Predictions of a model fitted to DFT for materials that may not exist

Calculations on Ba5Au2O8 (space group I4/mmm) (at 300 K) with ML-DFT (r2SCAN) yield a four-phonon percentage of the total scattering rate of heat-carrying phonons of 13.8.
With ML-DFT (r2SCAN), we obtain for Hf$_6$CAs$_5$ (space group C2/m, no. 12) (remark: probably metallic, and in good metals electrons carry most of the heat) a minimum lattice thermal conductivity of 0.830 W/(m K).
With ML-DFT (r2SCAN), we obtain for the (10-11) face of LaNaSe$_2$ (space group R-3m, no. 166) (from the bulk band edges) a conduction band minimum below the vacuum level of 2.89 eV.
Calculations on ZnFeWSeF7 (space group P-1) with ML-r²SCAN+U and HSE06 yield an ionic dielectric constant ε$_{ion}$ of 4.27.
Calculations on In$_2$ZnTe$_3$S (space group P1, no. 1) with ML-r²SCAN+rVV10 and r²SCAN yield an intensity of the strongest infrared line of 314 km/mol.
Calculations on AlCo$_3$Au$_2$ (space group P4$_3$32, no. 212) with ML-DFT (r2SCAN) yield a net magnetic moment μ of 0.858 Bohr magnetons per atom.
Calculations on Er incorporated on the Sr sublattice (Er$_{Sr}$) in Sr$_2$BaO$_3$ (space group Immm, no. 71) (Δμ at the growth limit of lowest defect ΔH$_f$) with ML-r²SCAN with HSE06 band edges (remark: further charges may be stable) yield a defect formation energy of the +1 charge state for E$_F$ at the valence band edge of -3.05 eV.
With ML-DFT (r2SCAN), we obtain for Ni$_3$Ga$_3$MnZr$_4$Hf$_2$Ge$_2$ (space group C2/m, no. 12) an optical reflectivity R at 633 nm of 50.6 %.
With ML-DFT (r2SCAN), we obtain for Rh$_5$YAs$_2$ (space group Immm, no. 71) an elastic constant C$_{13}$ of 146 GPa.
Calculations on AcSbO4 (space group I41md) (at 300 K) with ML-r²SCAN+U yield a phonon frequency below which 90% of the heat is carried of 196 cm-1.
Calculations on RuCu$_2$OS$_2$ (space group Cm, no. 8) with ML-r²SCAN+rVV10 yield a spin polarization ratio at the Fermi energy (absolute value) of 1.5 %.
With ML-r²SCAN+U shifted to the HSE06 gap, we obtain for V$_2$Cs$_3$SeCl$_{10}$ (space group I4/mmm, no. 139) a direct absorption edge (α = 1 μm⁻¹) of 1.65 eV.